Surrogate-model predictions

According to ML-estimated r2SCAN+rVV10, an Ir(111) coating on YF3(010) (remark: this method failed a lab check: a work of adhesion's change between two substrates) has a work of separation of 0.43 J m⁻². According to ML-estimated r2SCAN+rVV10, P4/mmm Ca3BN3(110) on Cmc21 Si2N2O(100) has a work of separation of 1.77 J m⁻². At the ML-estimated r2SCAN+rVV10 level, Pm-3m FeRh(110) on Fm-3m RbI(110) (remark: this method failed a lab check: work of separation) shows a work of separation of 0.52 J m⁻². According to ML-estimated r2SCAN+rVV10, rock-salt NbN(100) covered by NbO(100) has a work of separation of 4.69 J m⁻². At the ML-estimated r2SCAN+rVV10 level, a Ni(111) coating on Ta2O5(111) (remark: this method failed a lab check: a work of adhesion's change between two substrates) shows a work of separation of 1.22 J m⁻². At the ML-estimated r2SCAN+rVV10 level, Bi2O2Se(101) covered by Hf3AlN(001) (remark: this method failed a lab check: work of separation) shows a work of separation of 2.68 J m⁻². At the ML-estimated r2SCAN+rVV10 level, β-Co(100) covered by YH2(110) shows a work of separation of 2.13 J m⁻². According to ML-estimated r2SCAN+rVV10, Na(110) covered by Zr2Si(001) has a work of separation of 1.25 J m⁻². At the ML-estimated r2SCAN+rVV10 level, Si(110) covered by PtGe2(101) (remark: this method failed a lab check: work of separation) shows a work of separation of 2.35 J m⁻². According to ML-estimated r2SCAN+rVV10, ZnSnP2(110) covered by CuInS2(110) has a work of separation of 1.58 J m⁻². According to ML-estimated r2SCAN+rVV10, cubic SrZrO3(100) covered by TeO2(101) has a work of separation of 1.28 J m⁻². According to ML-estimated r2SCAN+rVV10, Li3As(10-10) covered by ZrAl3(101) (remark: this method failed a lab check: work of separation) has a work of separation of 1.19 J m⁻². At the ML-estimated r2SCAN+rVV10 level, P42/mnm TaO2(100) on Pm-3m YZn(100) shows a work of separation of 2.03 J m⁻². At the ML-estimated r2SCAN+rVV10 level, Mo5Si3(101) covered by body-centered cubic W(110) shows a work of separation of 4.87 J m⁻². At the ML-estimated r2SCAN+rVV10 level, BiSe2(100) covered by Ni(110) (remark: this method failed a lab check: work of separation) shows a work of separation of 2.72 J m⁻². According to ML-estimated r2SCAN+rVV10, Pt2Si3(0001) covered by MgAg(100) has a work of separation of 2.53 J m⁻². At the ML-estimated r2SCAN+rVV10 level, Mo3B2(201) covered by Sr2Nb5O9(001) shows a work of separation of 1.75 J m⁻². According to ML-estimated r2SCAN+rVV10, an Os(0001) coating on CeO2(111) (remark: this method failed a lab check: a work of adhesion's change between two substrates) has a work of separation of 2.07 J m⁻². According to ML-estimated r2SCAN+rVV10, V2B3(010) covered by RuAl(110) has a work of separation of 4.91 J m⁻². At the ML-estimated r2SCAN+rVV10 level, ThTe(111) covered by TmIn3(111) shows a work of separation of 1.87 J m⁻². According to ML-estimated r2SCAN+rVV10, an Os(0001) coating on LiGaO2(010) (remark: this method failed a lab check: a work of adhesion's change between two substrates) has a work of separation of 1.61 J m⁻². At the ML-estimated r2SCAN+rVV10 level, Fd-3m HfW2(111) on I4/mmm TiH2(101) shows a work of separation of 4.45 J m⁻². According to ML-estimated r2SCAN+rVV10, P-3m1 BaMg2P2(0001) on I4/mmm Cs2HgO2(001) has a work of separation of 0.32 J m⁻². According to ML-estimated r2SCAN+rVV10, TiO2(112) (I4_1/amd) covered by TiGa3(112) (remark: this method failed a lab check: work of separation) has a work of separation of 1.2 J m⁻².